Neural-network predictions for known or invented materials (not first-principles results)

We ran ML-r²SCAN with HSE06's shift on non-crystalline (B0.72Y0.23Al0.05)2O3 (remark: a learned potential made the glass; this method failed a lab check) and found that its estimated Tauc gap is 6.81 eV. When non-crystalline La-Hf-O (cation ratio La:Hf = 96:4) is calculated with ML-r²SCAN with HSE06's shift (remark: a learned potential made the glass; this method failed a lab check), the estimated Tauc gap is 4.87 eV. We ran ML-r²SCAN with HSE06's shift on non-crystalline hafnium titanium lanthanum tellurium oxide (Hf0.38Ti0.33La0.19Te0.1O1.905) (remark: a learned potential made the glass; this method failed a lab check) and found that its estimated Tauc gap is 4.15 eV. When non-crystalline Zr14.9Hf14.5Sr12O34.6N24.1 is calculated with ML-r²SCAN with HSE06's shift (remark: a learned potential made the glass; this method failed a lab check), the estimated Tauc gap is 3.31 eV. We ran ML-r²SCAN with HSE06's shift on amorphous Ge56Co25Al19 oxide (remark: a learned potential made the glass; this method failed a lab check) and found that its estimated Tauc gap is 4.39 eV. We ran ML-r²SCAN with HSE06's shift on non-crystalline Ge-S-Te-Sn (29 at.% S, 24 at.% Te and 7 at.% Sn, balance Ge) (remark: a learned potential made the glass; this method failed a lab check) and found that its estimated Tauc gap is 0.65 eV. We ran ML-r²SCAN with HSE06's shift on non-crystalline tin gallium silicon oxide (Sn0.48Ga0.38Si0.14O1.81) (remark: a learned potential made the glass; this method failed a lab check) and found that its estimated Tauc gap is 2.82 eV. We ran ML-r²SCAN with HSE06's shift on amorphous Si52Zr48 oxide (remark: a learned potential made the glass; this method failed a lab check) and found that its estimated Tauc gap is 5.60 eV.